Provenance: each value below was estimated by a machine-learned model emulating the named method, and none was calculated or measured. Some random noise has been added.

In the ML-HSE06 description of an adsorbed chromium atom immediately neighbouring an adsorbed tantalum atom in 1L WSe2, the pair stabilization energy (energy saved by combining two neutral defects into a neutral complex) is 1.9 eV.
Estimated binding energy Eb (positive means attraction) for neutral pair from neutral constituents for the V_{Ge}–Ta_{Ge} pair in α-germanium (ML-HSE06): 2.3 eV.
Evaluating the minimum segregation energy (interface minus semiconductor interior, at the most favourable site) for the phosphorus-on-Ge substitution sitting between the Pd film and the Ge(001) surface (remark: an idealized interface) with ML-r²SCAN gives about -1.1 eV.
Turning to substitutional nitrogen on the Si site placed at the Ta2Ni-on-Si(001) interface (remark: an idealized interface), the ML-r²SCAN segregation energy per atom (most stable interface position minus a position inside the semiconductor) amounts to -2.7 eV.
What does ML-r²SCAN give for the minimum segregation energy (interface minus semiconductor interior, at the most favourable site) of a-Ta0.8B0.2O2.3 on Si3Ge(001) with one manganese atom in an interstitial position at the interface (remark: an idealized interface; a learned potential made the glass)? -0.37 eV.
Note on an antimony atom occupying an oxygen lattice site adjacent to palladium at an interstitial site in wurtzite BeO (P6$_{3}$mc, no. 186): binding energy (positive if they attract) (between neutral defects) with ML-HSE06 is 6.22 eV.
In ML-r²SCAN, the segregation energy (best interface site versus semiconductor bulk, negative values favour pile-up) associated with magnesium occupying one Ge site where NiSi (MnP type) meets Ge(110) (remark: an idealized interface) is about -1.23 eV.
Applied to a complex of a single tungsten adatom and an extra sodium atom on the monolayer at nearest-neighbour separation in 1L WS2 (remark: all defects neutral), ML-HSE06 gives the binding energy as -0.10 eV.
The ML-r²SCAN number for the separation energy per unit area (after relaxation, impurity kept on the side that minimizes the energy) of a film of Cr(110) on NbN(110) (rock salt structure) with hydrogen at 3.1 atoms per nm² at the interface (remark: not checked against measurements) is 3.4 J/m².
If you need the total binding energy for a cluster of one Si and two Bi substituted next to a vacancy in diamond-cubic germanium (remark: all defects neutral), ML-HSE06 gives about 3.5 eV.
The ML-HSE06 result for the binding energy Eb for neutral pair from neutral constituents (> 0 is attractive) of a Ni dopant on a Si site complexed with the Hf interstitial (Ni_Si–Hf_i) in zinc-blende SiGe (F-43m, cubic, chemically ordered alloy) is 2.2 eV.
